Estimated by a model fitted to DFT

With ML-estimated r²SCAN+rVV10, we obtain for the Hf(0001)/rock salt-type TiN(001) interface (remark: this method has passed no lab check, and failed one on pairs that react) a reversible work per unit area to separate the interface into two free surfaces of 3.16 J/m².

With ML-estimated r²SCAN+rVV10, we obtain for a CsCl-type TmTl(110)/CrB-type NiB(111) stack a work per unit area to separate the interface into two free surfaces of 2.83 J/m².

Calculations on a cubic LaPb₃(100)/cubic Ca₃SnO(110) stack with ML-estimated r²SCAN+rVV10 (remark: this method failed a lab check: work of separation) yield a work per unit area to separate the interface into two free surfaces of 1.02 J/m².

With ML-estimated r²SCAN+rVV10, we obtain for a rhombohedral TlSbTe₂(0001)/cubic C(111) stack a work per unit area to separate the interface into two free surfaces of 1.09 J/m².

Calculations on Pnnm CrB4(001) on Fdd2 PdF4(010) with ML-estimated r²SCAN+rVV10 (remark: this method failed a lab check: work of separation) yield a work per unit area to separate the interface into two free surfaces of 5.62 J/m².

Calculations on a monoclinic TiS₃(101̄)/rhombohedral GaF₃(101̄4) stack with ML-estimated r²SCAN+rVV10 yield a work per unit area to separate the interface into two free surfaces of 0.49 J/m².

With ML-estimated r²SCAN+rVV10, we obtain for P63/mmc V2AlC(0001) on Fm-3m RbCl(100) (remark: this method failed a lab check: work of separation) a work per unit area to separate the interface into two free surfaces of 0.48 J/m².

With ML-estimated r²SCAN+rVV10, we obtain for a rock-salt TbAs(100)/tetragonal BaWO₄(001) stack (remark: this method failed a lab check: work of separation) a work per unit area to separate the interface into two free surfaces of 0.85 J/m².